These calculated values have been blurred a little, so none is exact

Crystal; Symmetry; System; Functional; Result
β-Si3N4; P63/m; Ti on Si's site next to a vacancy of N; approximate DFT-HSE06; transition level above valence band (-2/-3) 5.93 eV
cubic magnesia; Fm-3m; Mg-site vacancy; approximate DFT-HSE06; transition level above valence band (+2/+1) 0.22 eV
alpha-Al2O3; R-3c; Cl on O's site next to N on O's site; approximate DFT-HSE06; transition level above valence band (+1/0) 2.77 eV
alpha-quartz SiO2; P3221; Mg on Si's site next to S on O's site; approximate DFT-HSE06; transition level above valence band (0/-1) 4.34 eV